ML estimates for possibly hypothetical materials:

crystal  symmetry  theory  elastic constant (C33) [GPa]
orthorhombic Au₄Mn₂Sn₃Zn₃  Cmmm  ML-r2SCAN  124
NiGa2SnO6  R3  ML-r2SCAN+U  298
hexagonal Ag₇Ga₂  P-62m  ML-r2SCAN  140
SrHf4Pa2Nb2B6  Fddd  ML-r2SCAN  196
Mg2FeOs4Sn  P4/mmm  ML-r2SCAN  294
tetragonal CaCrMn₂Ru  I-4m2  ML-r2SCAN  88
triclinic NiO₂Y  P1  ML-r2SCAN+U  198
orthorhombic O₅TiY₂  Cmc2₁  ML-r2SCAN  243
monoclinic F₅WZr  C2/m  ML-r2SCAN+U  100
tetragonal Be₉Cu₂SnTe₁₂  P-42m  ML-r2SCAN+rVV10  94
rhombohedral S₃SeTaTl₃  R3m  ML-r2SCAN+rVV10  36
tetragonal F₁₅Hf₂Sn₃  P4₂/mcm  ML-r2SCAN  83
orthorhombic TiV₈  Cmme  ML-r2SCAN  206
monoclinic Cl₅Er₆N₃  C2/m  ML-r2SCAN  96
SrRu(ScO3)2  R-3c  ML-r2SCAN  184
triclinic I₄O₁₂Sn  P-1  ML-r2SCAN+rVV10  65
hexagonal MoNbTe₄  P-6m2  ML-r2SCAN+rVV10  40
monoclinic Ge₂PdSr₂  C2/m  ML-r2SCAN  87
tetragonal Ag₂O₄S  I-42m  ML-r2SCAN  47
orthorhombic BaCaO₅Y₂  Immm  ML-r2SCAN+U  228
orthorhombic C₄P₄Ti₂₁Zr₃  Pmm2  ML-r2SCAN  260
orthorhombic Mn₂NiRh₅  Pbam  ML-r2SCAN  316
monoclinic C₇H₄F₂O₂  P2₁/c  ML-r2SCAN+rVV10  27
HgAl2Te4  P21  ML-r2SCAN+rVV10 and r2SCAN  57
triclinic C₁₂H₃₂Br₂MgAs₄O₆  P-1  ML-r2SCAN+rVV10  17
HfPd7Si2  I4/mmm  ML-r2SCAN  274
C14 Laves phase Cu₃Mg₂Si  -  ML-r2SCAN  233
monoclinic Al₂Hg₃Np₄Po₃S₇  C2  ML-r2SCAN  59
Ca3La10Y3In16Rh6  Amm2  ML-r2SCAN  99
hexagonal Ga₅Mo  P6₃22  ML-r2SCAN  244
trigonal GaZn₈Zr₃  P3m1  ML-r2SCAN  202
Y3Te2S  C2/m  ML-r2SCAN  108